About these data: all values are estimated by a machine-learned model of the named method and are neither calculated nor measured. Some random noise has been added.

If surrogate r2SCAN+rVV10 is used for Os(0001) on WO<sub>3</sub>(001) with 4.6 atoms of C per square nanometre where the two meet (remark: this method failed a lab check: a work of adhesion's change between two substrates), the resulting work of separation is 0.7 J/m2.
Estimated relaxed interfacial work of separation for Re(0001) on baddeleyite-type ZrO<sub>2</sub>(-111) with F at an areal density of 4.5 nm^-2 where the two meet (remark: this method failed a lab check: a work of adhesion's change between two substrates) (surrogate r2SCAN+rVV10): about 1.40 J/m2.
The work of separation after relaxation that surrogate DFT (r2SCAN) assigns to a film of Co(0001) on corundum-type In<sub>2</sub>O<sub>3</sub>(11-20) with an amount of C equivalent to 1/2 ML at the interface (remark: not checked against measurements) is 1.8 J/m2.
The predicted impurity-modified work of separation for an overlayer of Mg(0001) on B-terminated VB<sub>2</sub>(0001) with 4.0e14 H atoms per square centimetre at the buried interface (remark: not checked against measurements), using surrogate DFT (r2SCAN), is 2.17 J/m2.
Our surrogate DFT (r2SCAN) estimate of the work of separation for the Cr(110)/Y<sub>2</sub>O<sub>3</sub>(110) stack with F at 7.6 atoms per nm² between the layers (remark: not checked against measurements) is 1.1 J/m2.
With the surrogate DFT (r2SCAN) functional, the relaxed work of separation (impurity left on the energetically preferred surface) for the Ni(111)-on-IrO<sub>2</sub>(110) interface carrying C at a coverage of 1/2 ML (remark: not checked against measurements) works out to 2.4 J/m2.
When a film of Sn(100) on MoSi-terminated Mo<sub>3</sub>Si(001) with a sheet density of 7.4e14 N atoms per cm² at the interface (remark: this method has passed no lab check, and failed one on pairs that react) is treated with surrogate r2SCAN+rVV10, the interfacial work of separation (both surfaces relaxed, impurity retained by the one that binds it more strongly) is 0.9 J/m2.
